Approximate values from a learned model for materials that may not exist:

1. PbNiO3 [R-3]: ML-r²SCAN+U mean linear CTE at 300 K 7.9 ppm/K
2. Er$_2$Mg$_3$S$_4$Se$_8$Y$_4$ [P2$_1$]: ML-r²SCAN+rVV10, quasi-harmonic to first order mean linear thermal expansion coefficient at 300 K from r2SCAN 10.2 ppm/K
3. C$_3$HfNb$_2$ [P4/nmm]: ML-r²SCAN, quasi-harmonic to first order mean linear thermal expansion coefficient at 300 K from r2SCAN 6.4 ppm/K
4. CaO$_{16}$Sr$_7$Zr$_8$ [R3m]: ML-r²SCAN, quasi-harmonic to first order mean linear thermal expansion coefficient at 300 K from r2SCAN 8.6 ppm/K
5. CoNiS [Pnma]: ML-r²SCAN, quasi-harmonic to first order mean linear thermal expansion coefficient at 300 K from r2SCAN 13.7 ppm/K
6. PtY [Pnma]: ML-r2SCAN meta-GGA mean linear CTE at 300 K 10.3 ppm/K
7. AsFe$_5$ [Cmmm]: ML-r²SCAN+rVV10, quasi-harmonic to first order mean linear thermal expansion coefficient at 300 K from r2SCAN 13.8 ppm/K
8. GdO$_{28}$Sn$_3$V$_7$W [P1]: ML-r2SCAN meta-GGA mean linear CTE at 300 K 7.0 ppm/K
9. CdNTi$_2$ [P$\bar{3}$m1]: ML-r²SCAN, quasi-harmonic to first order mean linear thermal expansion coefficient at 300 K from r2SCAN 9.8 ppm/K
10. Ba$_3$BiCoO$_6$ [R$\bar{3}$c]: ML-r2SCAN meta-GGA mean linear CTE at 300 K 13.4 ppm/K
11. Al$_2$Co$_2$Pt [P$\bar{3}$m1]: ML-r²SCAN, quasi-harmonic to first order mean linear thermal expansion coefficient at 300 K from r2SCAN 10.1 ppm/K
12. CaZn2BeS4 [I-42m]: ML-r²SCAN, quasi-harmonic to first order mean linear thermal expansion coefficient at 300 K from r2SCAN 7.8 ppm/K